Predictions of a model fitted to DFT for real and hypothetical materials (not calculations).

| formula | space group | system | functional | surface energy γ [J/m2] |
|---|---|---|---|---|
| W15RhSi16 | C2 | (113) surface | ML-r2SCAN | 2.33 |